Estimated by a model fitted to DFT

crystal	theory	remark	ideal work of separation (W_sep) [J m-2]
K2SnCl6(111) (Fm-3m) on RbNdO2(0001) (R-3m)	surrogate r2SCAN+rVV10	-	0.6
Rh2S3(100) (Pbcn) on InGaAs2(001) (P-4m2) [zincblende (100)]	surrogate r2SCAN+rVV10	-	1.3
LiCoO2(10-14) (R-3m) on SrZrO3(001) (Pnma)	surrogate r2SCAN+rVV10	-	1.2
Pmmn Cu3Al(100) on Pnma MgB4(100)	surrogate r2SCAN+rVV10	this method failed a lab check: work of separation	1.8
Hf2Ge(112) (I4/mcm) on Co2MnSi(111) (Fm-3m)	surrogate r2SCAN+rVV10	-	4.2
HfSe3(001) (P21/m) on SrTiO3(100) (Pm-3m)	surrogate r2SCAN+rVV10	-	0.4
Mo3Si(110) (Pm-3n) on BaHI(001) (P4/nmm)	surrogate r2SCAN+rVV10	this method failed a lab check: work of separation	0.8
LaGa2(10-11) (P6/mmm) on Sr2Ru3O10(100) (C2/m)	surrogate r2SCAN+rVV10	-	2.7
CsPbF3(100) (Pm-3m) on MgIn2S4(100) (Fd-3m)	surrogate r2SCAN+rVV10	-	0.5
W(111) (Pm-3n) on PtSi(100) (Pnma)	surrogate r2SCAN+rVV10	-	5.4
Ta4AlC3(0001) (P63/mmc) on CuAu3(111) (Pm-3m)	surrogate r2SCAN+rVV10	-	3.9
Fe(100) (Im-3m) on Be(0001) (P63/mmc)	surrogate r2SCAN+rVV10	-	4.2
SnSb2Te4(0001) (R-3m) on LaSeF(0001) (P63/mmc)	surrogate r2SCAN+rVV10	-	0.3
TaGe2(0001) (P6222) on BaSnF6(11-20) (R-3)	surrogate r2SCAN+rVV10	this method failed a lab check: work of separation	0.9
P-421c Pd4Se(001) on Fd-3m Bi2Ir2O7(100)	surrogate r2SCAN+rVV10	-	2.3
V3B4(001) (Immm) on Mo3Al2C(100) (P4132)	surrogate r2SCAN+rVV10	-	5.6
CuScS2(11-20) (P3m1) on TiNiSn(110) (F-43m)	surrogate r2SCAN+rVV10	-	1.7
Ni3Sn4(001) (C2/m) on SrMg2As2(0001) (P-3m1)	surrogate r2SCAN+rVV10	this method failed a lab check: work of separation	1.1
Im-3m Mo(110) on P-3m1 SrMg2N2(0001)	surrogate r2SCAN+rVV10	this method failed a lab check: work of separation	1.9
Ir(111) (Fm-3m) on Co2MnSn(100) (Fm-3m)	surrogate r2SCAN+rVV10	-	5.1
Pd4S(110) (P-421c) on ZnAl2Se4(100) (I-4)	surrogate r2SCAN+rVV10	this method failed a lab check: work of separation	1.3
Nb5N6(0001) (P63/mcm) on YPt2(111) (Fd-3m)	surrogate r2SCAN+rVV10	-	4
Co2MnGa(100) (Fm-3m) on Cu3NbS4(100) (P-43m)	surrogate r2SCAN+rVV10	this method failed a lab check: work of separation	1.9
Fm-3m Ni(110) on P4/nmm BaHfN2(001)	surrogate r2SCAN+rVV10	this method failed a lab check: work of separation	1
Ta(110) (Im-3m) on CuAl2(211) (I4/mcm)	surrogate r2SCAN+rVV10	-	4.1
Pd(111) (Fm-3m) on Ag(100) (Fm-3m)	surrogate r2SCAN+rVV10	-	2.9
Fe2B(101) (I4/mcm) on BaNb7O9(001) (P4/mmm)	surrogate r2SCAN+rVV10	-	1.8
SiO2(001) (I-42d) on K2PtS2(001) (Immm)	surrogate r2SCAN+rVV10	-	0.8
ScNi2(111) (Fd-3m) on LiTl(100) (Pm-3m)	surrogate r2SCAN+rVV10	-	2.2
Ge(110) (Fd-3m) on LaGaO3(100) (Pnma)	surrogate r2SCAN+rVV10	-	1.5
Pm-3m RuAl(110) on P-3m1 Hf2N2S(01-11)	surrogate r2SCAN+rVV10	this method failed a lab check: work of separation	2.2
Pm-3m Ti3InN(100) on Pnma TiB(101)	surrogate r2SCAN+rVV10	-	4.5